Estimates, from a fitted model

For each compound: ML-estimated Debye temperature [K]; ML-estimated bulk modulus [GPa]; ML-estimated thermal conductivity λ [W/(m K)]
Pd2.22Au1.0692Pt0.0108Sn0.7: 216 157 31.4
SrGa2P2: 360 65 5.9
Ge4Pd: 306 103 19.8
CoCu3: 360 145 92
CdCo3C: 415 183 14.8
LaP2Rh2: 356 140 12.1
ScMn5Ni: 414 106 8.5
LaSi2Co: 414 111 20.0
Gd2Pt2Pb: 185 102 18.5
Ga0.9Ge0.1: 234 60 33.8
Fe5Cr: 464 144 24.0
CeMgSi2: 371 79 2.93
Cu2CdGeO1.64Se2.36: 232 61 1.39
K2Fe3As3: 243 40.1 4.26
TmSbPd2: 211 115 13.3
PN: 528 59 48.0
Tb0.4Lu0.6: 173 44.9 9.7
Ca5Si2Bi6O18: 311 71 1.22
ZnGa2: 292 65 73
Cl0.92Br0.08F3: 177 9.4 1.13
YTl3Rh: 169 76 11.6
Au0.87Pt0.13Se2: 180 43.0 1.48
BeGeSb2: 310 61 21.5
SiCo6Mo6: 461 280 6.8